ML-r²SCAN gives Ge3 In1 Pt4 Sr2 (space group P4̄m2, No. 115) a bulk modulus of 108 GPa.
ML-HSE predicts that Co2 Cu3 O12 Te2 (space group P1, No. 1) has a predicted bandgap energy of 2.6 eV.
ML-r2SCAN with HSE06 band edges gives Re in contact with Si(110) (remark: this method failed a lab check) a ΦBn of 0.5 eV.
ML-r²SCAN predicts that Cu6 Fe3 Ga7 Pt3 Tm3 (space group F4̄3m, No. 216) (remark: without LO-TO splitting) has an ω_max(Γ) of 272 cm-1.
ML-HSE predicts that a Fe dopant on a Hf site in hafnium disulphide (HfS₂) (space group P3̄m1, No. 164) (remark: further charges may be stable) has a transition level ε(0/−1) measured from the VBM of 0.3 eV.
ML-r²SCAN predicts that Co1 Fe1 Ga1 Ta1 (space group F4̄3m, No. 216) has a plasma frequency ωp of 3.4 eV.
ML-r²SCAN gives a neutral Pb vacancy in Ca3 Co2 Pb3 (space group Cmcm, No. 63) (Pb-rich) an E_form of 1.6 eV.
ML-r²SCAN predicts that Ti5Al4 (space group P63/mcm) has a plasma frequency ωp of 2.2 eV.
ML-r²SCAN predicts that Bi3 Rh3 S8 Ta3 (112̄0) (space group P6̄2m, No. 189) has an E_vac − EF of 4.6 eV.
ML-r2SCAN+U+rVV10 gives Fe5 Na17 O16 (space group Cm, No. 8) an effective mass of holes of 19 m_e.
ML-r²SCAN predicts that O12 Ru2 Sr4 W1 (space group R3̄, No. 148) has a G of 58 GPa.
ML-HSE gives a Pd dopant on a Mg site in Mg2 S4 Si1 (space group Pnma, No. 62) (remark: further charges may be stable) a transition level ε(+1/0) measured from the VBM of 0.7 eV.
ML-r2SCAN+rVV10 with HSE06 band edges gives the Cu(110)–monolayer GeS interface (remark: this method failed a lab check) a ΦBn of 0.9 eV.
ML-r2SCAN, quasi-harmonic to first order predicts that Cu3 Ni1 (space group Pnma, No. 62) has a mean linear thermal expansion coefficient at room temperature from r2SCAN of 14 ppm/°C.
ML-RPBE predicts that Ga1 Mn2 W1 (111) (space group Fm3̄m, No. 225) has a CO adsorption energy (RPBE) of -1.8 eV.
ML-r2SCAN+rVV10 with HSE06 band edges predicts that a V(110) coating on Na₂O(111) (antifluorite structure) has a ΦBn of 2.3 eV.